These notes report only estimates from a machine-learned model of what the named methods would give, not calculations or measurements. Some random noise has been added.

For interstitial Au next to interstitial Ni in rutile GeO2 (P42/mnm), the binding energy (positive if they attract) (between neutral defects) at the ML-HSE06 level of theory is 1.9 eV.
[ML-r²SCAN] The relaxed interfacial work of separation for Ce(111) bonded to MoB(110) with 4.0e14 O atoms per square centimetre in between (remark: not checked against measurements) is 2.4 J m-2.
Going by ML-HSE06, the association energy (positive means attraction) for neutral pair from neutral constituents for a Cl substitutional on O complexed with a La substitutional on N (ClO–LaN) in sinoite (Si2N2O) should be 2.5 eV.
The value we adopt for the ML-r²SCAN relaxed interfacial work of separation of the interface between CuPd(110) and La2SiO5(-101) containing 3/4 ML of Si (remark: not checked against measurements) is 0.5 J m-2.
